# Neural-network predictions for possibly hypothetical materials

an AlAs1−xPx (x = 0.9375)/Ge heterostructure, coherently strained to (001)-oriented GaAs was studied in ML-HSE06 + spin-orbit coupling (remark: this method failed a lab check), where its conduction-band offset (Ge minus AlAs0.0625P0.9375) equals 0.41 eV.
Within ML-r²SCAN, a (105) slab of tetragonal Ag2ZnIn2S5 (No. 122) is found to have a surface energy of 0.50 J m⁻².
W(110) on LaScO3(100) (orthorhombic perovskite structure) was studied in ML-r2SCAN+rVV10 with HSE06 band edges, where its n-type Schottky barrier equals 1.74 eV.
carbon in rhodium at 900 K was studied in ML-r²SCAN, where its ΔG_seg (bulk → GB) equals -0.72 eV.
Within ML-r²SCAN, a (0001) slab of hexagonal PrIr3B2 (No. 191) is found to have a surface energy of 2.02 J m⁻².
Within ML-r2SCAN+rVV10, the Bi(0001)–OsO2(110) (rutile type) interface (remark: this method failed a lab check) is found to have a work of separation of 1.20 J m⁻².
monoclinic BaCuF5 (No. 6) was studied in ML-r2SCAN and HSE06, where its ε(0) equals 8.7.
Within ML-r²SCAN, ThCoCu (P-62m) is found to have a bulk resistivity at room temperature of 40.7 micro-ohm cm.
Ge_As in tetragonal Mg2SnSiAs4 (No. 82) (growth conditions giving the lowest defect formation energy) was studied in ML-r2SCAN+rVV10 with HSE06 band edges (remark: further charges may be stable), where its formation energy for E_F in the middle of the band gap equals 1.38 eV.
tetragonal Ta2O3 (No. 75) was studied in ML-r²SCAN, where its predicted VBM–CBM gap equals 0.00 eV.
Within ML-HSE, Y2SiGe (Cmcm) is found to have a predicted VBM–CBM gap of 0.00 eV.
Within ML-RPBE, the (001) surface of Ir5Pd6Al (Immm) is found to have a *CO adsorption energy ΔE from RPBE of -1.18 eV.
Si on Be's site in Zn3BeS4 (I-42m) (in the growth that favours it most) was studied in ML-r2SCAN with HSE06 band edges (remark: further charges may be stable), where its formation energy for E_F in the middle of the band gap equals 1.33 eV.
C20H10Y2O18 (P-1) was studied in ML-r2SCAN+rVV10, where its E_form equals -1.04 eV per atom.
a Ge/Si1−xGex (x = 0.125) heterostructure, coherently strained to (001)-oriented Si0.75Ge0.25 was studied in ML-HSE06 + spin-orbit coupling (remark: this method failed a lab check), where its conduction-band offset (Si0.875Ge0.125 minus Ge) equals -0.45 eV.
YCrAsO6 (C2) was studied in ML-r²SCAN, where its E_form equals -2.39 eV per atom.
Within ML-r²SCAN, a (110) slab of orthorhombic Ti3Ag2Al4 (No. 65) is found to have a work function of 4.21 eV.
Within ML-r2SCAN+rVV10, K2VO2S (Cmcm) is found to have a bulk elastic modulus of 46.4 GPa.
Ca4Sb2O(001) with a ZnO(11-20) overlayer was studied in ML-r2SCAN+rVV10 with HSE06 band edges, where its valence-band offset (ZnO minus Ca4Sb2O) equals -2.58 eV.
A (001) slab of orthorhombic Pr3Ni4Au7 (No. 71) was studied in ML-r²SCAN, where its surface energy equals 1.18 J m⁻².
Within ML-r2SCAN+rVV10 with HSE06 band edges, interstitial Te in HgIn2Te4 (I-4) (in the growth that favours it most) (remark: further charges may be stable) is found to have a formation energy for E_F in the middle of the band gap of 1.61 eV.
Within ML-r2SCAN with HSE06 band edges, As vacancy in Ca3Al2As4 (C2/c) (remark: further charges may be stable) is found to have a (+1/0) defect level above the top of the valence band of 1.00 eV.
BiOBr(001) with a Cu2ZnGeTe4(001) overlayer was studied in ML-r2SCAN+rVV10 with HSE06 band edges, where its valence-band offset (Cu2ZnGeTe4 minus BiOBr) equals 2.86 eV.
amorphous Mo73In27 oxide was studied in ML-r²SCAN (remark: a learned potential made the glass), where its ε(0) equals 12.4.